CuGa2 on Ga2AsP(001) | ML-r²SCAN with HSE06 band edges (remark: this method failed a lab check) | electron barrier height 1.21 eV
BP(001) with a CuS2 overlayer | ML-r²SCAN with HSE06 band edges (remark: this method failed a lab check) | electron barrier height 0.81 eV
ZnO(10-10) with a ZrNi2Ga overlayer | ML-r²SCAN with HSE06 band edges (remark: this method failed a lab check) | electron barrier height -0.29 eV
α-Ga2O3(11-20) with a TiAl3 overlayer | ML-r²SCAN with HSE06 band edges (remark: this method failed a lab check) | electron barrier height 0.03 eV
InAlP2(110) with a NiAl overlayer | ML-r²SCAN with HSE06 band edges (remark: this method failed a lab check) | electron barrier height 0.97 eV
AlN(000-1) with a HfNi2Si2 overlayer | ML-r²SCAN with HSE06 band edges (remark: this method failed a lab check) | electron barrier height 2.14 eV
6H-SiC(000-1) with a Be4B overlayer | ML-r²SCAN with HSE06 band edges (remark: this method failed a lab check) | electron barrier height 1.68 eV
Ti2Ga3 on In2AsP(001) | ML-r²SCAN with HSE06 band edges (remark: this method failed a lab check) | electron barrier height -0.07 eV